{"compound": "Pu2UTl2S6", "space_group": "C2/m", "method": "ML-r²SCAN+rVV10", "G-modulus [GPa]": 19}
{"compound": "In3Zn2Na3Se4Te4", "space_group": "P-1", "method": "ML-r²SCAN+rVV10", "G-modulus [GPa]": 11}